Learned estimates of DFT results for possibly hypothetical materials (not first-principles results).

We ran ML-r2SCAN meta-GGA on the V(C)⁰ defect in Nb₁₅TcC₁₆ [No. 25] (C-rich limit) and found that its defect formation enthalpy ΔH_f is -0.21 eV.